# ML estimates for known or invented materials

[ML-r2SCAN] KNaSrAs2O7 [Pmc21], (110) surface: estimated band gap at the surface = 4.0 eV